compound, functional, remark, form. energy [eV per atom]
amorphous Sr37Si33Mg25La5 oxynitride with 40% N, ML-r²SCAN, a learned potential made the glass, -2.2
S₀.₆₇As₀.₂₁Sb₀.₁₂ glass, ML-r²SCAN+D3, a learned potential made the glass, -0.1
"germanium strontium tantalum oxynitride glass (Sr/(Ge+Sr+Ta) = 0.31, Ta/(Ge+Sr+Ta) = 0.18, N/(N+O) = 0.12)", ML-r²SCAN, a learned potential made the glass, -2.4
Ti₀.₅₃Si₀.₃₅La₀.₀₈Sr₀.₀₄O₁.₉₂ glass, ML-r²SCAN, a learned potential made the glass, -3.0
amorphous La52Si26Ta22 oxide, ML-r²SCAN, a learned potential made the glass, -3.4
Al₀.₄₅Si₀.₃₄Mg₀.₂₁O₁.₅₇ glass, ML-r²SCAN, a learned potential made the glass, -3.0
amorphous Si87Sr13 oxide, ML-r²SCAN, a learned potential made the glass, -3.0
"lanthanum silicon strontium oxynitride glass (Si/(La+Si+Sr) = 0.43, Sr/(La+Si+Sr) = 0.04, N/(N+O) = 0.36)", ML-r²SCAN, a learned potential made the glass, -2.7